Nb5MoMn4 intermetallic (space group P4/mmm)
functional: ML-r2SCAN
lowest plasmon: 11.3 eV

hafnium tin antimonide Hf12Sn3Sb (space group Pmmm)
functional: ML-r2SCAN
lowest plasmon: 17.0 eV

Ta3Be2B5Mo3C5 (space group P-62m)
functional: ML-r2SCAN
lowest plasmon: 22.8 eV

Mn14Al2Cd28GaSb3 (space group P-3m1)
functional: ML-r2SCAN
lowest plasmon: 11.2 eV

Y15Al4N12 (space group P63/m)
functional: ML-r2SCAN
lowest plasmon: 13.5 eV

LaSc2Hf3Pd2Pt (space group P4/nmm)
functional: ML-r2SCAN
lowest plasmon: 12.6 eV

Ta2Co2IrRu intermetallic (space group R3m)
functional: ML-r2SCAN
lowest plasmon: 16.1 eV

V6Co2Cu3AgO8 (space group I4/mmm)
functional: ML-r2SCAN
lowest plasmon: 9.3 eV